| crystal | symmetry | case | functional | remark | IP [eV] |
|---|---|---|---|---|---|
| RbBaI<sub>3</sub> | #127 | (001) surface, from the bulk band edges | ML-HSE06 | - | 6.1 |
| PbCoSiO4 | Cc | (10-1) surface, from the bulk band edges | ML-r2SCAN+U | - | 6.2 |
| Ra<sub>3</sub>Y<sub>2</sub>Cu<sub>2</sub>PtO<sub>10</sub> | #12 | (20-1) surface, from the bulk band edges | ML-r2SCAN+U | - | 3.7 |
| AlCrF<sub>6</sub> | #148 | (0001) surface, from the bulk band edges | ML-HSE06 | - | 11.0 |
| Ga<sub>9</sub>Al<sub>7</sub>O<sub>24</sub> | #6 | (110) surface, from the bulk band edges | ML-HSE06 | - | 8.3 |
| Ga<sub>2</sub>Sn<sub>3</sub>S<sub>7</sub> | #11 | (100) surface, from the bulk band edges | ML-HSE06 | - | 5.6 |
| Be<sub>2</sub>B<sub>6</sub>O<sub>11</sub> | #1 | (001) surface, from the bulk band edges | ML-HSE06 | - | 9.5 |
| cuspidine-type Gd<sub>4</sub>Al<sub>2</sub>O<sub>9</sub> | - | (100) surface, from the bulk band edges | ML-r2SCAN | - | 5.5 |
| KSrPtRuO<sub>6</sub> | #11 | (10-2) surface, from the bulk band edges | ML-r2SCAN | - | 4.5 |
| Pr<sub>2</sub>NiSb<sub>2</sub>TeO<sub>12</sub> | #18 | (001) surface, from the bulk band edges | ML-HSE06 | 4f levels left out | 7.6 |
| CuInGa<sub>4</sub>Se<sub>8</sub> | #111 | (103) surface, from the bulk band edges | ML-r2SCAN+rVV10 | - | 5.5 |
| CsTh<sub>2</sub>As<sub>3</sub> | #164 | (10-13) surface, from the bulk band edges | ML-r2SCAN | - | 3.9 |
| K<sub>3</sub>HTe<sub>2</sub>O<sub>8</sub> | #15 | (001) surface, from the bulk band edges | ML-HSE06 | - | 7.2 |
| CaSi<sub>2</sub>O<sub>5</sub> | #55 | (201) surface, from the bulk band edges | ML-HSE06 | - | 8.0 |
| ZnCd4Te5 | I-4m2 | (100) surface, from the bulk band edges | ML-HSE06 | - | 5.7 |
| Nb9O21(VO4) | I-4 | (110) surface, from the bulk band edges | ML-HSE06 | - | 8.7 |
| Ag<sub>12</sub>Hg<sub>2</sub>H<sub>28</sub>C<sub>11</sub>Br<sub>4</sub>N<sub>8</sub> | #2 | (11-1) surface, from the bulk band edges | ML-r2SCAN+rVV10 | - | 5.8 |
| Sr<sub>2</sub>MgWO<sub>6</sub> (strontium magnesium tungstate) | #87 | (100) surface, from the bulk band edges | ML-HSE06 | - | 7.3 |
| TiAl<sub>2</sub>O<sub>6</sub>H<sub>2</sub> | #147 | (0001) surface, from the bulk band edges | ML-HSE06 | - | 6.6 |
| CdAlAsS | R3m | (11-20) surface, from the bulk band edges | ML-HSE06 | - | 6.0 |
| SrTiO<sub>3</sub> (strontium titanate) | #194 | (11-20) surface, from the bulk band edges | ML-HSE06 | - | 6.9 |
| Sr2YGaS5 | Cmc21 | (100) surface, from the bulk band edges | ML-HSE06 | - | 5.8 |
| RaCuGe<sub>2</sub>O<sub>6</sub> | #139 | (001) surface, from the bulk band edges | ML-HSE06 | - | 4.7 |
| Sn<sub>3</sub>O<sub>4</sub> (tritin tetroxide) | #55 | (010) surface, from the bulk band edges | ML-r2SCAN | - | 5.1 |
| Al<sub>3</sub>InSe<sub>6</sub> | #33 | (100) surface, from the bulk band edges | ML-HSE06 | - | 6.7 |
| CaCuSbS3 | Pmn21 | (012) surface, from the bulk band edges | ML-r2SCAN+rVV10 | - | 5.0 |
| CsLiNpO<sub>3</sub> | #111 | (101) surface, from the bulk band edges | ML-HSE06 | - | 3.1 |
| Ca<sub>3</sub>GdInS<sub>6</sub> | #167 | (11-20) surface, from the bulk band edges | ML-HSE06 | - | 5.3 |
| PrCuO2 | R-3m | (0001) surface, from the bulk band edges | ML-r2SCAN | 4f levels left out | 4.3 |
| Ca3ZnPtO6 | R-3c | (0001) surface, from the bulk band edges | ML-r2SCAN | - | 4.6 |
| CaLiSb | #186 | (11-20) surface, from the bulk band edges | ML-r2SCAN+rVV10 | - | 3.6 |
| AgCuTiTe<sub>3</sub> | #12 | (40-1) surface, from the bulk band edges | ML-r2SCAN+rVV10 | - | 4.9 |